# Predictions of a model fitted to DFT for real and hypothetical materials (not calculations)

With ML-r2SCAN+rVV10, we obtain for orthorhombic CsTbGeS4 (space group P2_12_12_1, orthorhombic) (T = 300 K) a percent of heat-carrying phonon scattering due to four-phonon processes of 10.

With ML-r2SCAN+rVV10, we obtain for Ba6PtS5 (space group C2/m) (at 300 K) a percent of heat-carrying phonon scattering due to four-phonon processes of 7.

With ML-r²SCAN, we obtain for TaSbO4 (space group Pna21) (at 300 K) a percent of heat-carrying phonon scattering due to four-phonon processes of 13.

With ML-r2SCAN+rVV10, we obtain for orthorhombic CaCuScTeSe2 (space group Cmcm, orthorhombic) (T = 300 K) a percent of heat-carrying phonon scattering due to four-phonon processes of 11.

Calculations on monoclinic C3H4O2N2 (space group C2/c, monoclinic) (T = 300 K) with ML-r²SCAN yield a percent of heat-carrying phonon scattering due to four-phonon processes of 24.

With ML-r²SCAN, we obtain for monoclinic RbSnGeBO3F2 (space group C2/c, monoclinic) (T = 300 K) a percent of heat-carrying phonon scattering due to four-phonon processes of 23.

Calculations on orthorhombic Ga2HfTaN5 (space group Pmc2_1, orthorhombic) (T = 300 K) with ML-r²SCAN yield a percent of heat-carrying phonon scattering due to four-phonon processes of 7.

With ML-r2SCAN+U, we obtain for Cu2NiGeO4 (space group P2/m) (at 300 K) a percent of heat-carrying phonon scattering due to four-phonon processes of 12.

With ML-r²SCAN, we obtain for cubic Ag2O (space group Fm-3m, cubic) (T = 300 K) a percent of heat-carrying phonon scattering due to four-phonon processes of 35.

With ML-r²SCAN, we obtain for monoclinic CsKSc2Si2Ge2O12 (space group C2/c, monoclinic) (T = 300 K) a percent of heat-carrying phonon scattering due to four-phonon processes of 11.

Calculations on trigonal Li8PtO6 (space group P-31m, trigonal) (T = 300 K) with ML-r²SCAN yield a percent of heat-carrying phonon scattering due to four-phonon processes of 8.

With ML-r²SCAN, we obtain for Au3TaTeSe3 (space group R3m) (at 300 K) a percent of heat-carrying phonon scattering due to four-phonon processes of 28.

Calculations on orthorhombic H27C24Br2NO4 (space group P2_12_12_1, orthorhombic) (T = 300 K) with ML-r²SCAN yield a percent of heat-carrying phonon scattering due to four-phonon processes of 17.

With ML-r2SCAN+U, we obtain for tetragonal NiTeO4 (space group P4_2/nmc, tetragonal) (T = 300 K) a percent of heat-carrying phonon scattering due to four-phonon processes of 3.9.

Calculations on rhombohedral AgFeO2 (space group R-3m, rhombohedral) (T = 300 K) with ML-r²SCAN yield a percent of heat-carrying phonon scattering due to four-phonon processes of 17.

Calculations on MgCdSi2As4 (space group I-4) (at 300 K) with ML-r²SCAN yield a percent of heat-carrying phonon scattering due to four-phonon processes of 11.

With ML-r²SCAN, we obtain for NaInCr4S8 (space group F-43m) (at 300 K) a percent of heat-carrying phonon scattering due to four-phonon processes of 4.8.

Calculations on Hf3Ti2Be8Se2S16 (space group P4/mmm) (at 300 K) with ML-r²SCAN yield a percent of heat-carrying phonon scattering due to four-phonon processes of 5.4.

With ML-r2SCAN+rVV10, we obtain for monoclinic Cs6CrBi3Cl18 (space group P2_1, monoclinic) (T = 300 K) a percent of heat-carrying phonon scattering due to four-phonon processes of 17.

With ML-r2SCAN+rVV10, we obtain for triclinic BaMg3ZrMnS7 (space group P-1, triclinic) (T = 300 K) a percent of heat-carrying phonon scattering due to four-phonon processes of 13.

With ML-r²SCAN, we obtain for tetragonal Na10Fe4O9 (space group P4_2/nmc, tetragonal) (T = 300 K) a percent of heat-carrying phonon scattering due to four-phonon processes of 10.

Calculations on TaMoReS6 (space group P1) (at 300 K) with ML-r2SCAN+rVV10 yield a percent of heat-carrying phonon scattering due to four-phonon processes of 2.6.

With ML-r2SCAN+U, we obtain for triclinic SrLaMoTcO6 (space group P-1, triclinic) (T = 300 K) a percent of heat-carrying phonon scattering due to four-phonon processes of 7.

With ML-r²SCAN, we obtain for monoclinic Pb2Fe2O7 (space group C2/m, monoclinic) (T = 300 K) a percent of heat-carrying phonon scattering due to four-phonon processes of 13.